Surrogate-model predictions

When the TaN(10-10) [P-6m2]/bcc Ra(110) interface is calculated with ML-predicted r2SCAN+rVV10, the work of separation is 1.56 J/m².